# Approximate values from a learned model for real and hypothetical materials (not first-principles results)

Hf₃PdPt (C2/m, No. 12)
functional: ML-r2SCAN
spectral width of the hyperbolic regime: 0.000 eV

FeCo₅Si₄ (C2/m, No. 12)
functional: ML-r2SCAN
spectral width of the hyperbolic regime: 0.001 eV

TaNbMoSi₆ (P2, No. 3)
functional: ML-r2SCAN
spectral width of the hyperbolic regime: 0.000 eV

CaTi₃N₄ (Pmm2, No. 25)
functional: ML-r2SCAN
spectral width of the hyperbolic regime: 0.005 eV

Sc2Co5SnB2 (P4/mbm)
functional: ML-r2SCAN
spectral width of the hyperbolic regime: 0.000 eV

Ag3Ga7 (P-1)
functional: ML-r2SCAN
spectral width of the hyperbolic regime: 0.000 eV

Ca4Au3Ga (Pmm2)
functional: ML-r2SCAN
spectral width of the hyperbolic regime: 0.000 eV

Ba3Pd7Cu4 (P-3m1)
functional: ML-r2SCAN
spectral width of the hyperbolic regime: 0.000 eV